# Output of a DFT surrogate for materials that may not exist (not first-principles results)

compound	symmetry	functional	remark	result
Cr3TcB8	#6	ML-r2SCAN, quasi-harmonic to first order	-	average linear CTE at room temperature (r2SCAN) 5.5 ×10⁻⁶ K⁻¹
Y11W12O45(BO3)	#8	ML-PBEsol+U	-	high-frequency dielectric constant 4.57
Li2SiO3(100)/Ta(110) interface	-	ML-r2SCAN+rVV10	this method failed a lab check	reversible work per unit area to separate the interface into two free surfaces 0.81 J m-2
Li3(O2)F	R-3c	ML-r²SCAN	-	formation energy from the elements -2.06 eV/atom